Surrogate-model predictions

formula; method; remark; ideal work of separation (W_sep) [J/m^2]
film of PtTe2(0001) on SiO2(001) (P4_12_12); ML-predicted r²SCAN+rVV10; this method failed a lab check: work of separation; 0.7